## melt-quenched amorphous In20Ge38Te9Se33 (at.%)
ML-r²SCAN results
remark: a learned potential made the glass
static dielectric constant: 27.4

## melt-quenched amorphous Si0.54Hf0.46O1.455N0.364
ML-r²SCAN results
remark: a learned potential made the glass
static dielectric constant: 10.6

## amorphous Ta86Bi8W6 oxide
ML-r²SCAN results
remark: a learned potential made the glass
static dielectric constant: 19.7

## Si₀.₅₆Ba₀.₃₇Ca₀.₀₇Ox glass
ML-r²SCAN results
remark: a learned potential made the glass
static dielectric constant: 9.5

## melt-quenched amorphous (Al2O3)0.269(La2O3)0.269(HfO2)0.462
ML-r²SCAN results
remark: a learned potential made the glass
static dielectric constant: 17.8

## amorphous Si51Zn37Ge12 oxide
ML-r²SCAN results
remark: a learned potential made the glass
static dielectric constant: 6.66

## melt-quenched amorphous Ge24Te76 (at.%)
ML-r²SCAN results
remark: a learned potential made the glass
static dielectric constant: 28.3

## melt-quenched amorphous (Y2O3)0.66(Bi2O3)0.21(P2O5)0.13
ML-r²SCAN results
remark: a learned potential made the glass
static dielectric constant: 18.3

## amorphous Si86Ca8B6 oxynitride with 7% N
ML-r²SCAN results
remark: a learned potential made the glass
static dielectric constant: 4.79

## Sr0.73Al0.21W0.06O1.23 glass
ML-r²SCAN results
remark: a learned potential made the glass
static dielectric constant: 12.8

## melt-quenched amorphous (Ta2O5)0.692(La2O3)0.178(HfO2)0.131
ML-r²SCAN results
remark: a learned potential made the glass
static dielectric constant: 19.6

## melt-quenched amorphous (Bi2O3)0.811(Nb2O5)0.075(BaO)0.113
ML-r²SCAN results
remark: a learned potential made the glass
static dielectric constant: 25.3